Machine-learning estimates, not calculations

## GeO2, Fe atom at an interstitial site with charge 0, α-quartz
ML-HSE06 results
migration barrier: 0.39 eV

## 4H-SiC, nearest-neighbour configuration of one B atom in place of a host Si atom and one Sn atom in place of a host C atom
estimated HSE06 results
remark: shallow levels aren't counted
energy of the +1/0 transition below the conduction band bottom: 2.19 eV

## zircon-type HfSiO4, Be_Si substitution paired with fluorine at an oxygen site
ML-estimated HSE06 results
remark: shallow levels aren't counted
location of ε(+1/0) above the valence band edge: 1.03 eV

## wurtzite ZnO, substitutional Re on the Zn site with Cu at a site normally held by Zn as its nearest neighbour
ML-estimated HSE06 results
fixed-charge binding energy (q = +2): 0.3 eV

## TiO2 [I41/amd], vacancy-mediated selenium diffusion, anatase, on O's site, paired with a vacancy of O, charge 0
surrogate r2SCAN results
migration barrier: 2.75 eV

## zinc-blende GaP, V_Ga defect and the Mg_Ga substitutional defect on neighbouring sites
ML-predicted HSE06 results
defect-pair binding energy for Mg_Ga(-1) + v_Ga(-3) → Mg_Ga–v_Ga(-4): -0.94 eV

## bulk 2H-MoS2, H on interstitial sites in charge state +1
ML-r2SCAN results
migration barrier: 0.54 eV

## zinc-blende ZnSe, +2 state of the interstitial Hf atom
ML-estimated r2SCAN results
diffusion barrier: 1.47 eV

## alpha-CaF2, one W atom in place of a host Ca atom paired with N at an interstitial site at nearest-neighbour distance
ML-HSE06 results
binding energy (positive if they attract) (W_Ca(+2) + N_i(+2) → W_Ca–N_i(+4)): -1.27 eV

## Si2N2O [Cmc21], Ti migration by the interstitial mechanism, orthorhombic, charge 0
estimated r2SCAN results
migration barrier: 0.84 eV

## α-quartz SiO2, complex of the Ga_O substitutional defect and N occupying one O site at nearest-neighbour separation
ML-estimated HSE06 results
remark: shallow levels aren't counted
+2/+1 charge-state transition energy above the VBM: 2.68 eV

## zinc-blende SiGe [F-43m], extra N atom between lattice sites adjacent to Ca occupying one Si site, an ordered alloy
surrogate HSE06 results
remark: shallow levels aren't counted
ε(-1/-2) above the valence band maximum: 1.06 eV

## CdTe [F-43m], Co_i carrying total charge 0, zinc-blende
estimated HSE06 results
migration barrier: 0.44 eV

## tetragonal SrTiO3 [I4/mcm], complex of substitutional N on the O sublattice and Na substituting for Sr
ML-estimated HSE06 results
binding energy associated with N_O(+5) + Na_Sr(-1) → N_O–Na_Sr(+4): 0.55 eV

## In2O3 [Ia-3], C migration by the vacancy mechanism, bixbyite, on O's site, paired with a vacancy of O, charge -2
ML-r2SCAN results
long-range migration barrier: 2.62 eV

## Si, pair made of Cu in an interstitial position and vanadium in an interstitial position
ML-predicted HSE06 results
remark: shallow levels aren't counted
transition level above valence band (+1/0): 0.69 eV

## zinc-blende InP, N replacing a P atom paired with an In vacancy
surrogate HSE06 results
remark: shallow levels aren't counted
transition level below conduction band (0/-1): 0.96 eV

## zinc-blende ZnTe, one Mo atom in place of a host Zn atom adjacent to B occupying one Zn site
ML-estimated HSE06 results
binding energy with pair and constituents neutral: 0.81 eV

## wurtzite GaN, Si on N's site next to interstitial Li
ML-HSE06 results
stabilization energy of the pair in Si_N(+3) + Li_i(+1) → Si_N–Li_i(+4): -0.44 eV

## theta-Al2O3 [C2/m], Ti-on-Al substitution immediately neighbouring Ba on the Al sublattice
estimated HSE06 results
binding energy (positive if they attract) (Ba_Al(-1) + Ti_Al(+1) → Ba_Al–Ti_Al(0)): 0.91 eV

## zinc-blende ZnS, first-neighbour pair formed by C occupying one Zn site and an extra Cr atom between lattice sites
estimated HSE06 results
remark: shallow levels aren't counted
0/-1 level relative to the VBM: 2.56 eV

## Hf0.5Zr0.5O2 in hafnia's polar orthorhombic form, with Hf and Zr in alternate (001) planes, Fe on Zr's site next to interstitial F
surrogate HSE06 results
complex binding energy for total charge -1: 0.45 eV

## polar orthorhombic HfO2, lanthanum atom occupying a hafnium site next to selenium at an oxygen site
ML-predicted HSE06 results
remark: shallow levels aren't counted
distance of the +3/+1 level below the conduction band: 4.82 eV

## cubic BAs [F-43m], La-on-B substitution as a nearest neighbour of Ga occupying one As site
ML-HSE06 results
binding energy of the neutral pair: 0.52 eV

## tetragonal ZrO2, interstitial Ni atoms, q = +2
ML-r2SCAN results
energy barrier for diffusion (excluding formation): 2.3 eV

## Ge [Fd-3m], Sn migration by the vacancy mechanism, diamond-cubic, on Ge's site, paired with a vacancy of Ge, charge -2
surrogate HSE06 results
activation energy for migration: 1.18 eV

## cubic Sc2O3 [Ia-3], one Li atom in place of a host Sc atom immediately neighbouring Y on the Sc sublattice
ML-predicted HSE06 results
binding energy of the neutral pair: 0.42 eV

## rhombohedral LaAlO3 [R-3c], I_O-Mn_i pair
ML-predicted HSE06 results
remark: shallow levels aren't counted
ε(+1/0) referenced to the valence band edge: 4.67 eV

## hexagonal La2O3 [P-3m1], Ba_La-N_O pair
ML-estimated HSE06 results
binding energy (positive if they attract) (Fermi level at mid-gap): -0.23 eV

## Ga2O3 [C2/m], mobile interstitial As in the +1 charge state, β-phase
surrogate r2SCAN results
hopping barrier for long-range diffusion: 0.55 eV

## zinc-blende GaAs, one Cu atom in an interstitial position next to Sb occupying one Ga site
surrogate HSE06 results
equilibrium binding energy at the valence band's top: -0.56 eV

## 2H-WSe2, complex of Hf at a W site and a Co atom at an interstitial site
surrogate HSE06 results
binding energy (Fermi level at the conduction band's bottom): 0.88 eV